formula	symmetry	case	method	surface energy [J/m²]
Ru16Sn7Cu	Cm	(021) surface	ML-r²SCAN	1.71
RbNi3Ga2	Pnma	(110) surface	ML-r²SCAN	0.73